Surrogate-model predictions for known or invented materials.

With ML-DFT-r2SCAN, we obtain for SrSc2ZrSe6 (space group C2/m) a r2SCAN electronic dielectric constant of 7.1.
Calculations on SnGaSbO6 (space group Pnc2, orthorhombic) with ML-DFT-r2SCAN yield an ε_inf of 4.1.